Estimates, from a fitted model

Columns: ML-estimated elastic constant C44 [GPa]; ML-estimated linear thermal expansion coefficient [10⁻⁶/K]; ML-estimated volume modulus [GPa]
Br₁₀Cs₃I₃Ta₂ 4.31 36.4 9
HoO₄Sb 66 7.0 170
Au₃InNbTiW 60 11.0 170
IrMnNi 157 10.7 190
Pd₂Sn₃Y 38.8 13.9 90
Co₂Mn₃O₁₂Si₃ 66 8.2 150
Li₂Te₀.₃S₀.₇ 31.3 25.3 35
CaTi₀.₉₃Sb₀.₀₇O₃ 106 12.8 170
BeFe₃ 114 11.4 160
ZrY4Te2O14 71 7.3 160
HoNi2N2O 75 11.0 170
O₈Te₂Zr (space group P2₁3) 54 -2.2 100